Machine-learning estimates, not calculations

ML-estimated HSE06 run on monoclinic Ga2O3, nearest-neighbor pair of Re at a Ga site and N replacing an O atom finished: binding energy of the 0 complex = 0.76 eV
ML-predicted HSE06 run on 4H-SiC in P63mc, Al on Si's site next to interstitial Be finished: neutral binding energy = 2.38 eV
ML-estimated HSE06 run on monoclinic HfO2 in P21/c, Mg on the Hf sublattice immediately neighbouring one Lu atom in place of a host Hf atom finished: complex binding energy, Lu_Hf(-1) + Mg_Hf(+1) → Lu_Hf–Mg_Hf(0) = 0.74 eV
ML-estimated HSE06 run on rutile TiO2, nearest-neighbor pair of a Fe atom at an interstitial site and S replacing an O atom finished: defect-pair binding energy for S_O(0) + Fe_i(0) → S_O–Fe_i(0) = 0.11 eV
ML-HSE06 run on bixbyite In2O3, C at an O site beside a B atom occupying an In site finished: E_B (neutral) = 2.04 eV
ML-estimated HSE06 run on m-ZrO2, Ge_Zr substitutional defect with the P_O substitutional defect as its nearest neighbour finished: pair binding energy at total charge -3 = 0.11 eV
estimated HSE06 run on silicon, Pt at a Si site next to a N_i interstitial finished: binding energy for E_F pinned at mid-gap = 1.47 eV
surrogate HSE06 run on zinc-blende SiGe in F-43m, Na interstitial as a nearest neighbour of one O atom in an interstitial position, an ordered alloy finished: complex binding energy with E_F at the valence band's top = 0.33 eV
ML-predicted HSE06 run on germanium, Sb_Ge substitutional defect adjacent to substitutional B on the Ge site finished: binding energy (Fermi level at the valence band's top) = 0.34 eV
ML-HSE06 run on rutile GeO2, strontium replacing a germanium atom paired with a manganese atom at an interstitial site finished: binding energy (attraction positive) for Sr_Ge(-2) + Mn_i(+2) → Sr_Ge–Mn_i(0) = 2.19 eV
ML-HSE06 run on wurtzite GaN in P63mc, C in place of one N atom next to Cl substituting for N finished: reaction energy gain for C_N(-1) + Cl_N(+2) → C_N–Cl_N(+1) = 1 eV
estimated HSE06 run on α-Al2O3, single K interstitial paired with the F_i defect at nearest-neighbour distance finished: binding energy associated with F_i(0) + K_i(+1) → F_i–K_i(+1) = 0.45 eV
ML-predicted HSE06 run on crystalline InGaZnO4, with Ga and Zn ordered in rows, W_Ga-Ga_i complex finished: binding energy (positive if they attract) (between neutral defects) = 0.47 eV
surrogate HSE06 run on cubic InP in F-43m, interstitial C paired with the Sb_In substitutional defect at nearest-neighbour distance finished: binding energy of the complex formed via Sb_In(+1) + C_i(-1) → Sb_In–C_i(0) = 1.14 eV
estimated HSE06 run on hafnon, HfSiO4, sulfur substituting for oxygen next to interstitial cobalt finished: reaction energy gain for S_O(+1) + Co_i(+2) → S_O–Co_i(+3) = 0.24 eV
ML-predicted HSE06 run on wurtzite ZnO, strontium replacing a zinc atom beside tin substituting for zinc finished: binding energy with pair and constituents neutral = -0.03 eV
estimated HSE06 run on alpha-quartz SiO2 in P3221, phosphorus replacing a silicon atom next to interstitial lithium finished: binding energy for P_Si(+1) + Li_i(+1) → P_Si–Li_i(+2) = -1.33 eV
ML-estimated HSE06 run on hexagonal La2O3, C_La-P_La pair finished: stabilization energy of the pair in C_La(+4) + P_La(+2) → C_La–P_La(+6) = 0.4 eV
surrogate HSE06 run on sinoite (Si2N2O), W_Si-W_Si pair finished: binding energy (attraction positive) for W_Si(0) + W_Si(+1) → W_Si–W_Si(+1) = 0.63 eV
ML-estimated HSE06 run on tetragonal SrTiO3, one Sc atom in place of a host Ti atom with Zn occupying one Ti site as its nearest neighbour finished: binding energy evaluated at the host's own trapped hole's level = 0.24 eV
ML-HSE06 run on beta-Si3N4 in P63/m, nearest-neighbour pair of P occupying one Si site and the Li interstitial finished: binding energy for P_Si(-3) + Li_i(-1) → P_Si–Li_i(-4) = 1.05 eV
estimated HSE06 run on Hf0.5Zr0.5O2 in hafnia's polar orthorhombic form, with Hf and Zr in alternate (001) planes, Be_Zr-Na_Zr complex finished: binding energy (positive if they attract) (Fermi level at the conduction band's bottom) = -0.44 eV
surrogate HSE06 run on cubic Y2O3 in Ia-3, complex of a Lu_Y substitution and a Be interstitial finished: binding energy associated with Lu_Y(0) + Be_i(+2) → Lu_Y–Be_i(+2) = 0.13 eV
surrogate HSE06 run on bulk hexagonal BN, Al-on-B substitution paired with the La-on-B substitution at nearest-neighbour distance finished: binding energy at E_F = the conduction band's bottom = 0.77 eV